Surrogate-model predictions

ML-r2SCAN with HSE06's shift run on melt-quenched amorphous Al0.4Si0.37Zr0.23OxNy (N/(N+O) = 0.35) (remark: a learned potential made the glass; this method failed a lab check) finished: estimated E_Tauc = 3.99 eV